compound	symmetry	theory	result
CrLaSeO6	P4/ncc, No. 130	ML-DFT (r2SCAN)	energy offset ΔE to the next same-spin valence band 0.003 eV
Ti5Al2C3(0001) (R-3m)/MoSe2(0001) (P6_3/mmc)	-	ML-r2SCAN+rVV10	interface dipole potential 0.18 eV